Surrogate-model predictions

At the ML-estimated HSE06 level, the nearest-neighbour pair of In on the Zn sublattice and a single Ta atom replacing Zn in zinc-blende ZnSe shows a binding energy (attraction positive) for In_Zn(+1) + Ta_Zn(-1) → In_Zn–Ta_Zn(0) of 0.45 eV. According to estimated HSE06, an interstitial N atom in the first coordination shell of Cu on the C sublattice in 4H-SiC has a pair binding energy for a Fermi level at mid-gap of 1.7 eV. At the ML-estimated r2SCAN level, P_i with charge -1 in bixbyite Y2O3 shows a migration energy of 1.34 eV. At the estimated HSE06 level, S on As's site next to interstitial Be in zinc-blende GaAs shows a binding energy (positive if they attract) (S_As(+1) + Be_i(+2) → S_As–Be_i(+3)) of -0.9 eV. At the ML-estimated HSE06 level, the W-on-Hf substitution next to the V_Hf defect in ferroelectric orthorhombic HfO2 shows a binding energy (positive if they attract) (between neutral defects) of 4.12 eV. According to ML-estimated HSE06, substitutional Ta on the Al sublattice next to a vacancy on the Al site in theta-Al2O3 (remark: shallow levels aren't counted) has a transition level above valence band (0/-1) of 1.52 eV. At the ML-predicted HSE06 level, Ga substituting for Si paired with the As_O substitutional defect at nearest-neighbour distance in quartz (SiO2) [P3221] shows a binding energy associated with As_O(+1) + Ga_Si(-1) → As_O–Ga_Si(0) of 2.24 eV. According to ML-predicted r2SCAN, diffusing In interstitials in charge state +3 in ZrSiO4 [I41/amd] (zircon-type) has a migration barrier of 0.36 eV.